These calculated values have been blurred a little, so none is exact.

Next is the GaAs/InAlP (56.25% In) interface, strained to GaAs (001), where approximate HSE06 + spin-orbit coupling puts the conduction band offset (second layer relative to the first layer) at about 0.21 eV.
The ΔE_seg (bulk Ge → interface) that approximate HSE06 assigns to Sb_Ge or Sb_Si at the Ge/Si0.25Ge0.75(001) heterointerface (1.59×10¹⁴/cm²) (remark: the alloy is an ordered stand-in) is about 0.0 eV.
For the conduction band offset (top layer relative to the bottom layer) of a MoSi2N4/BiTeI van der Waals heterostructure, approximate r²SCAN+rVV10 with HSE06 band edges yields 1.8 eV.
With exchange and correlation described by approximate PBE0, the transition level (+2/0) above Ev for v_O–v_O in B4 zinc(II) oxide is 2.1 eV.
Based on approximate PBE0, the complex binding energy for v_O[-2] + v_O[-2] -> (v_O–v_O)[-4] (positive if bound) for a vacancy of O next to a vacancy of O in HfZrO4 (Pc, an ordered alloy) is estimated at 0.20 eV.
When Ir(111) on SnO2(110) (rutile structure) (remark: this method failed a lab check: a work of adhesion's change between two substrates) is treated with approximate r²SCAN+rVV10, the work of separation is about 1.51 J m-2.
In the approximate HSE06 description of the point defect Ag_Zn in sphalerite (zinc sulphide), the acceptor level (0/-1) below Ec is about 2.8 eV.
The approximate HSE06 number for the migration barrier within the (0 0 1) plane of C interstitial migration in BN (boron nitride) (P63/mmc, No. 194, hexagonal, charge state 0, unpaired electrons: 2) is about 0.7 eV.
Question: For H_i–Ge_La in hexagonal lanthana (remark: some electrons of Ge_La–H_i(-3) may be the host's own; the host may rearrange around Ge_La–H_i(-3)), what is the complex binding energy for n-type limit, EF = Ec (positive if bound) in approximate HSE06? Answer: about -1.3 eV.
